Estimates from a network trained on simulations (not calculations)

AlAs$_{0.4375}$P$_{0.5625}$/In$_{0.0625}$Al$_{0.9375}$As$_{0.625}$P$_{0.375}$, pseudomorphic on Hg$_{0.6875}$Zn$_{0.3125}$Se(001) by ML-HSE06 + spin-orbit coupling (remark: this method failed a lab check) -> CBM of In$_{0.0625}$Al$_{0.9375}$As$_{0.625}$P$_{0.375}$ relative to AlAs$_{0.4375}$P$_{0.5625}$ 0.12 eV
Os2 Si1 V1 (space group P2$_{1}$), Si–Os exchange defect, charge: 0 by ML-r2SCAN -> total energy change on exchanging the positions of two nearby atoms 1.90 eV
Fe3 In5 Ir14 Zr4 (space group I4mm) by ML-r2SCAN -> incompressibility 220 GPa
amorphous S-P (12 at.% P, balance S) by ML-r2SCAN+rVV10 (remark: a learned potential made the glass) -> formation energy E$_{f}$ -0.03 eV/atom